Surrogate-model predictions for known or invented materials (not simulated directly)

[ML-HSE06] triclinic TaBiGeO5 [P-1, #2]: estimated electronic band gap = 2.57 eV
[ML-r2SCAN] cubic Cr [Im-3m, #229], dilute Si dopant: E_sol relative to the pure solute element = -0.51 eV
[ML-r2SCAN+rVV10] Si0.79Mg0.21O1.03N0.51 glass (remark: a learned potential made the glass): formation energy = -2.28 eV atom⁻¹
[ML-r2SCAN+rVV10] orthorhombic GaZr3N(100) surface [Cmcm, #63]: workfunction = 3.39 eV
[ML-r2SCAN] tetragonal PuO2 [P4/nmm, #129]: shear modulus = 73 GPa
[ML-r2SCAN+rVV10] interface between Na (110) and brookite-type TiO2 (110) (remark: this method failed a lab check): work of separation W_sep = 1.36 J/m2
[ML-r2SCAN+rVV10] Sc54Sb11Te25Se10 glass (at.%) (remark: a learned potential made the glass): mass per unit volume = 4.76 g/cm^3
[ML-r2SCAN] triclinic Nb24YLa7O72 [P1, #1]: formation energy per atom = -3.12 eV atom⁻¹